Task: estimate the ML-r²SCAN result for Mg$_2$Ga$_2$O$_5$ (Ima2, orthorhombic).
Answer: effective e$_{33}$ along the optimum direction 0.70 C m⁻²

Task: estimate the ML-r²SCAN result for Sr$_2$Li$_2$TeOF$_2$ (P4mm, tetragonal).
Answer: effective e$_{33}$ along the optimum direction 0.26 C m⁻²